| Formula | Symmetry | Case | Method | Remark | Result |
|---|---|---|---|---|---|
| amorphous Sb23Se66S11 | - | - | ML-r2SCAN+rVV10 | a learned potential made the glass | Young's modulus 16.9 GPa |
| amorphous Se46Sc35La19 oxynitride with 31% N | - | - | ML-DFT-r2SCAN | a learned potential made the glass | estimated gap with tail states 2.60 eV |
| C₇H₁₁N₃O₂S | Pna2₁ | - | ML-r2SCAN+rVV10 | - | static dielectric constant 4.07 |
| YSb₂ | Cmcm | - | ML-DFT-r2SCAN | - | resistivity at 300 K 28.3 μΩ cm |
| GaSiO₃ | P3̄1m | V_Si | ML-DFT-HSE06 | further charges may be stable | transition level above valence band (+1/0) 0.90 eV |
| WRh₃/In₂AsP(001) contact | - | - | ML-r2SCAN with HSE06 band edges | this method failed a lab check | electron barrier 0.08 eV |
| CaY2Mg4Nb3Ag4 | P-1 | - | ML-DFT-r2SCAN | - | bulk modulus 68 GPa |
| Ag2CdGeS4 | Pmn21 | Cr on Ge's site | ML-DD-RSH-CAM | further charges may be stable | transition level above valence band (0/-1) 1.13 eV |
| (101)-oriented CaHg₂Se₂S surface | Cmc2₁ | - | ML-r2SCAN+rVV10 | - | surface energy 0.36 J/m² |
| FeAl3O6 | R-3 | Mn on Al's site, in the growth that favours it most | ML-r2SCAN with HSE06 band edges | further charges may be stable | formation energy with Fermi level in mid gap 0.47 eV |
| melt-quenched amorphous Fe₆₄Nb₂₉B₇ | - | - | ML-DFT-r2SCAN | a learned potential made the glass | formation energy 0.12 eV/atom |
| Cu₂CdSiS₄(110) [Pmn2₁] covered by K(110) [Im3̄m] | - | - | ML-r2SCAN+rVV10 | this method failed a lab check | work of separation 0.69 J/m² |